Predictions of a model fitted to DFT for real and hypothetical materials (not first-principles results)

orthorhombic BiRhSe₃O₉ (P2₁2₁2₁); ML-r2SCAN meta-GGA; average electron effective mass 1.97 mₑ